ML-r2SCAN with HSE06 band edges gives vanadium digermanide in contact with germanium(111) (remark: this method failed a lab check) an electron barrier height of 0.65 eV.
ML-r2SCAN with HSE06 band edges gives vanadium monoboride in contact with InGaP2(110) (remark: this method failed a lab check) an electron barrier height of 0.75 eV.
ML-r2SCAN with HSE06 band edges predicts that NbCr2 in contact with aluminum phosphide (001) (remark: this method failed a lab check) has an electron barrier height of 0.62 eV.
ML-r2SCAN with HSE06 band edges predicts that TiIr3 on F-terminated diamond(110) (remark: this method failed a lab check) has an electron barrier height of 1.04 eV.
ML-r2SCAN with HSE06 band edges predicts that Zr2Pd in contact with AlGaAs2(001) (remark: this method failed a lab check) has an electron barrier height of 0.73 eV.
ML-r2SCAN with HSE06 band edges gives AuCu in contact with AlGaN2(000-1) (remark: this method failed a lab check) an electron barrier height of 3.12 eV.
ML-r2SCAN with HSE06 band edges gives dinickel boride in contact with F-terminated diamond(110) (remark: this method failed a lab check) an electron barrier height of 0.98 eV.
ML-r2SCAN with HSE06 band edges gives Ti3Ir in contact with β-Ga2O3(001) (remark: this method failed a lab check) an electron barrier height of -0.10 eV.
ML-r2SCAN with HSE06 band edges predicts that Cr3B4 in contact with germanium(001) (remark: this method failed a lab check) has an electron barrier height of 0.60 eV.
ML-r2SCAN with HSE06 band edges predicts that Ir2Si in contact with indium phosphide (001) (remark: this method failed a lab check) has an electron barrier height of 0.40 eV.
ML-r2SCAN with HSE06 band edges gives RuB2 on GaN(0001) (remark: this method failed a lab check) an electron barrier height of 1.14 eV.
ML-r2SCAN with HSE06 band edges predicts that La3Se4 in contact with c-BN(001) (remark: this method failed a lab check) has an electron barrier height of 3.20 eV.